monoclinic Cl2 F2 Fe1 Rb2 (space group C2/m, no. 12)
functional: ML-r2SCAN+U
estimated least direct gap slope with log volume: -0.39 eV

YBO2S (space group Cmc21)
functional: ML-DFT (r2SCAN)
estimated least direct gap slope with log volume: 0.69 eV

hexagonal aluminum fluoride (space group P6_3/m, no. 176)
functional: ML-DFT (r2SCAN)
estimated least direct gap slope with log volume: -5.05 eV

rhombohedral Cd1 O1 P1 Sm1 (space group R-3m, no. 166)
functional: ML-DFT (r2SCAN)
remark: 4f levels left out
estimated least direct gap slope with log volume: -3.28 eV

SnGe5O12 (space group P-31m)
functional: ML-DFT (r2SCAN)
estimated least direct gap slope with log volume: -11.70 eV

orthorhombic Ba2 Ge5 N8 (space group Pmn2_1, no. 31)
functional: ML-DFT (r2SCAN)
estimated least direct gap slope with log volume: -6.70 eV

hexagonal strontium aluminate (space group P6_3, no. 173)
functional: ML-DFT (r2SCAN)
estimated least direct gap slope with log volume: -4.12 eV

triclinic strontium tin nitride Sr4SnN4 (space group P-1, no. 2)
functional: ML-DFT (r2SCAN)
estimated least direct gap slope with log volume: -2.29 eV